# Predictions of a model fitted to DFT for known or invented materials

[ML-DFT (r2SCAN)] Au4 Ga2 Pd3 (No. 12): E_f = -0.30 eV per atom